Estimated by a model fitted to DFT

Calculations on a single Mo atom replacing In immediately neighbouring F at an interstitial site in zinc-blende InP with ML-predicted HSE06 yield an energy released by the reaction Mo_In(+1) + F_i(-1) → Mo_In–F_i(0) of 0.57 eV.
With ML-predicted HSE06, we obtain for a nearest-neighbor pair of a vacant Hf site and Fe in place of one Zr atom in HfZrO4 (Pc) (an ordered alloy) a binding energy (attraction positive) for Fe_Zr(-1) + v_Hf(-4) → Fe_Zr–v_Hf(-5) of -0.35 eV.